compound  space group  system  functional  remark  result
HfWNi6  P-6m2  (0001) surface  an ML model of the study of adsorption in HSE06 (starting from r2SCAN's structures)  -  HSE06 ΔE_ads(H) -0.97 eV
YScO3/BaTiO3, pseudomorphic on KTaO3(001)  -  -  an ML model of a dielectric-dependent hybrid + SOC  this method failed a lab check  ΔE_v (first layer relative to the second layer) -0.28 eV
Cd4Nb2O9  No. 14  (100) surface plane  ML-r2SCAN meta-GGA  -  IP 6.16 eV
Sr2MgTe3  Pnma  -  ML-r2SCAN meta-GGA  -  average electron effective mass 0.43 m0
Ba8Ni3Mo3O20  No. 14  (010) surface plane  ML-RPBE  -  RPBE-calculated adsorption energy E_ads for COOH -0.35 eV
Fe(110) on Y2Si2O7(110) (thortveitite structure)  -  -  ML-r2SCAN+rVV10  this method failed a lab check  separation work 1.27 J/m^2
a-Ge0.5Al0.34Sc0.11Mg0.05O1.725  -  -  ML-HSE06 hybrid DFT  a learned potential made the glass  estimated electronic gap counting tail states 4.82 eV
Si2Ag3AsS7  No. 2  (100) surface plane  ML-r2SCAN+rVV10  -  IP 5.98 eV